Surrogate-model predictions

ML-r2SCAN+rVV10 predicts that the B2 TiRe(111)/fcc Cu(110) interface has a work per unit area to separate the interface into two free surfaces of 4.09 J/m^2.
ML-r2SCAN+rVV10 gives Cmcm HfGe2(010) on P63/mmc Pt2Si3(10-10) a work per unit area to separate the interface into two free surfaces of 2.39 J/m^2.
ML-r2SCAN+rVV10 predicts that the orthorhombic RuB2(100)/anti-ThCr2Si2-type Gd2BiO2(101) interface has a work per unit area to separate the interface into two free surfaces of 1.88 J/m^2.
ML-r2SCAN+rVV10 predicts that the hexagonal Zr(0001)/trigonal SiO2(10-11) interface (remark: this method failed a lab check: work of separation) has a work per unit area to separate the interface into two free surfaces of 3.05 J/m^2.
ML-r2SCAN+rVV10 predicts that the chalcopyrite CuAlTe2(110)/cubic SrF2(110) interface has a work per unit area to separate the interface into two free surfaces of 0.75 J/m^2.
ML-r2SCAN+rVV10 gives the cubic LuNiSb(110)/chalcopyrite AgGaTe2(110) interface a work per unit area to separate the interface into two free surfaces of 1.74 J/m^2.
ML-r2SCAN+rVV10 gives Pm-3m Sc3InN(111) on P4/nmm CuMnAs(100) a work per unit area to separate the interface into two free surfaces of 2.46 J/m^2.
ML-r2SCAN+rVV10 gives the orthorhombic Ag2O3(010)/trigonal HfS2(0001) interface a work per unit area to separate the interface into two free surfaces of 0.96 J/m^2.
ML-r2SCAN+rVV10 gives the cubic ScS(100)/tetragonal ZrH2(101) interface a work per unit area to separate the interface into two free surfaces of 0.94 J/m^2.
ML-r2SCAN+rVV10 predicts that the tetragonal Hf2Ge(101)/cubic HoTl(100) interface has a work per unit area to separate the interface into two free surfaces of 2.81 J/m^2.
ML-r2SCAN+rVV10 gives Im-3m Li(100) on C2/c BiVO4(010) (remark: this method failed a lab check: work of separation) a work per unit area to separate the interface into two free surfaces of 2.1 J/m^2.
ML-r2SCAN+rVV10 gives the δ-Ni2Si(001)/orthorhombic FeAl3Si2(001) interface a work per unit area to separate the interface into two free surfaces of 3.75 J/m^2.
ML-r2SCAN+rVV10 gives the tetragonal NbTe4(100)/orthorhombic SrSn(001) interface a work per unit area to separate the interface into two free surfaces of 1.07 J/m^2.
ML-r2SCAN+rVV10 predicts that P21/m Pt6Si5(001) on P-3m1 TiSe2(0001) has a work per unit area to separate the interface into two free surfaces of 1.4 J/m^2.
ML-r2SCAN+rVV10 gives the tetragonal CdZnTe2(112) [zincblende (110)]/trigonal MgI2(0001) interface a work per unit area to separate the interface into two free surfaces of 0.15 J/m^2.
ML-r2SCAN+rVV10 gives the tetragonal Pt3Ge(101)/tetragonal TiH2(101) interface a work per unit area to separate the interface into two free surfaces of 2.96 J/m^2.
ML-r2SCAN+rVV10 gives R32 Ni3S2(10-11) on Fd-3m LaPt2(110) a work per unit area to separate the interface into two free surfaces of 2.06 J/m^2.
ML-r2SCAN+rVV10 predicts that the orthorhombic Cr3C2(100)/trigonal La2O2S(01-11) interface (remark: this method failed a lab check: work of separation) has a work per unit area to separate the interface into two free surfaces of 1.83 J/m^2.
ML-r2SCAN+rVV10 gives the hexagonal La(0001)/tetragonal MoSi2(110) interface a work per unit area to separate the interface into two free surfaces of 2.85 J/m^2.
ML-r2SCAN+rVV10 predicts that Pm-3m BaMoO3(111) on Fm-3m Pd(110) has a work per unit area to separate the interface into two free surfaces of 3.74 J/m^2.
ML-r2SCAN+rVV10 predicts that the A15 Cr3Si(110)/monoclinic Ni5Ge3(100) interface has a work per unit area to separate the interface into two free surfaces of 5.16 J/m^2.
ML-r2SCAN+rVV10 predicts that P42/mnm TiO2(110) on I4/mmm Sr4P2O(110) has a work per unit area to separate the interface into two free surfaces of 1.01 J/m^2.
ML-r2SCAN+rVV10 gives the trigonal Ta2C(01-11)/tetragonal Y2BiO2(101) interface a work per unit area to separate the interface into two free surfaces of 1.62 J/m^2.
ML-r2SCAN+rVV10 gives the hexagonal WB2(0001)/γ′-Cu3Al(001) interface a work per unit area to separate the interface into two free surfaces of 4.26 J/m^2.